| compound | symmetry | case | method | remark | result |
|---|---|---|---|---|---|
| AsCa₂K₂Sb | P4/nmm | - | ML-r2SCAN+rVV10 | - | average electron effective mass 0.3 m_e |
| Pt(001) on KCl(001) (rock salt structure) | - | - | ML-r2SCAN+rVV10 with HSE06 band edges | - | Schottky barrier Φ_n 3.3 eV |
| calcium hydride CaH₂ | P6₃/mmc | - | ML-hybrid DFT (HSE06) | - | estimated energy band gap 1.4 eV |
| IrIn/amorphous Al₂O₃ | - | - | ML-DFT (r2SCAN) | a learned potential made the glass; this method failed a lab check | effective gate work function φ_m,eff 4.1 eV |
| Hg | Fm-3m | Hg vacancy (V_Hg) diffusion, path: the easiest | ML-HSE06 on a learned potential's paths | - | migration energy 0.1 eV |
| β′-TaRu(111) on top of trigonal CaZn₂As₂(0001), lattice match 2 | - | - | ML-r2SCAN+rVV10 with HSE06 band edges | this method failed a lab check | Schottky barrier Φ_n 0.7 eV |
| Pd3Fe3Al4Te2 | P-4m2 | (001) surface | ML-RPBE | - | H adsorption energy (RPBE) 0.3 eV |
| PSb₂SeY₄ | Cm | (001)-oriented surface | ML-r2SCAN+rVV10 | - | surface energy 1.0 J/m^2 |